Calculated results with some random noise added

We ran approximate HSE06 on the 1NN complex of Cu at an interstitial site with one Zr atom in place of a host Hf atom in monoclinic HfO2 (P21/c) and found that its binding energy (positive if they attract) (Zr_Hf(0) + Cu_i(+2) → Zr_Hf–Cu_i(+2)) is -0.17 eV.